Surrogate-model predictions

crystal  functional  remark  work of separation [J/m²]
BaO(100) covered by CrO2(100)  ML-r2SCAN+rVV10  this method failed a lab check: work of separation  1
ScRh3(110) covered by TbZn(110)  ML-r2SCAN+rVV10  -  3.93
AgCd2GaS4(100) covered by Zr5Te6(11-20)  ML-r2SCAN+rVV10  this method failed a lab check: work of separation  1.42
Pb3O4(100) covered by Fe(110)  ML-r2SCAN+rVV10  this method failed a lab check: work of separation  2.98
AlF3(10-14) covered by AlAsO4(01-12)  ML-r2SCAN+rVV10  -  1.29
Pnnm InS(101) on I41/amd ThSiO4(110)  ML-r2SCAN+rVV10  -  1.06
Ca(111)–TaN-terminated Ta2N(10−11) interface  ML-r2SCAN+rVV10  this method has passed no lab check, and failed one on pairs that react  2.08
Ag(111) on CoSi2(110) (fluorite structure)  ML-r2SCAN+rVV10  this method has passed no lab check, and failed one on pairs that react  2.3